Estimates, from a fitted model

ML-estimated band gap [eV]:
NaGdS1.85O0.15 is 3.67
SrHgSn0.8Si0.2S4 is 2.76
Eu1 Hf1 Hg1 S4 is 1.91
Ba4 Fe3 O12 Sb1 is 1.64
Mg0.64Cu1.36O is 2.34
In8S5.98Te9.02 is 1.20
Bi2Te2.7S0.3 [R-3m] is 0.22
Cd6 Na3 P10 Sm3 Zn3 is 1.28